Machine-learning estimates, not calculations

crystal, space group, case, method, result
ZnSe, F-43m, "Fe migration by the vacancy mechanism, zinc-blende, on Zn's site, paired with a vacancy of Zn, charge -1", ML-HSE06, migration barrier 1.4 eV
rutile GeO2, -, nearest-neighbor pair of the Ge vacancy and Na in place of one Ge atom, estimated HSE06, pair binding energy (Na_Ge(-3) + v_Ge(-3) → Na_Ge–v_Ge(-6)) -1.44 eV